Estimated by a model fitted to DFT

Compound, Theory, Remark, Work of separation W_sep [J/m²]
Sn(100) on Na2O(111) (antifluorite structure), ML-estimated r²SCAN+rVV10, this method failed a lab check: a work of adhesion's change between two substrates, 0.43
Pnma MgB4(101) on Fm-3m KCl(100), ML-estimated r²SCAN+rVV10, -, 0.58